Estimates for ideal, clean interfaces

We ran surrogate r2SCAN+rVV10 on the Cu(001)/scheelite-type SrMoO₄(001) interface (remark: this method failed a lab check: a work of adhesion's change between two substrates) and found that its work of separation is 0.69 J/m².
We ran surrogate r2SCAN+rVV10 on RbAlF₄(100) (P4/mbm)/AgCu₂PS₄(110) (Pmn2₁) and found that its work of separation is 0.29 J/m².
We ran surrogate r2SCAN+rVV10 on NbAs(001) (I4₁md)/BaS₃(001) (P4̄2₁m) (remark: this method failed a lab check: work of separation) and found that its work of separation is 3.13 J/m².
We ran surrogate r2SCAN+rVV10 on Zr₃Te(100) (I4̄)/GaP(110) (F4̄3m) (remark: this method failed a lab check: work of separation) and found that its work of separation is 2.33 J/m².
When W₂C(101) (Pbcn)/CdBr₂(0001) (P6₃mc) is calculated with surrogate r2SCAN+rVV10 (remark: this method failed a lab check: work of separation), the work of separation is 0.69 J/m².
We ran surrogate r2SCAN+rVV10 on Li₂CeP₂(0001) (P3̄m1)/ScNbO₄(010) (P2/c) and found that its work of separation is 0.67 J/m².
When HfC(100) (Fm3̄m)/Li₂Te(111) (Fm3̄m) is calculated with surrogate r2SCAN+rVV10 (remark: this method failed a lab check: work of separation), the work of separation is 0.54 J/m².
When the Al(111)/orthorhombic perovskite-type YAlO₃(010) interface is calculated with surrogate r2SCAN+rVV10 (remark: this method failed a lab check: a work of adhesion's change between two substrates), the work of separation is 1.98 J/m².
We ran surrogate r2SCAN+rVV10 on Fm-3m DyH2(111) on P63/mmc Tl(0001) and found that its work of separation is 1.13 J/m².
When Pnma LaLuO3(001) on I4/mmm SnF4(001) is calculated with surrogate r2SCAN+rVV10, the work of separation is 0.95 J/m².
When I4/mcm Zr2Si(001) on Pm-3m AuZn(100) is calculated with surrogate r2SCAN+rVV10, the work of separation is 3.56 J/m².
When P-421c Pd4S(110) on F-43m AlP(100) is calculated with surrogate r2SCAN+rVV10 (remark: this method failed a lab check: work of separation), the work of separation is 2.85 J/m².